Gd2Ta2ZnO8 (P2/c) was studied in ML-HSE06, where its high-frequency dielectric constant equals 5.1.
LaTe(100) (Fm-3m) covered by Y2S3(10-1) (P21/m) was studied in ML-r2SCAN+rVV10 (remark: this method failed a lab check), where its work of separation per unit area equals 0.9 J/m2.
Ba3SrAl8Ir4Rh4 (Cm, monoclinic) was studied in ML-r2SCAN, where its plasma energy ħω_p equals 3.0 eV.
Within ML-r2SCAN, LaRu2SiP (100) (I4mm, tetragonal) is found to have an E_vac − EF of 3.8 eV.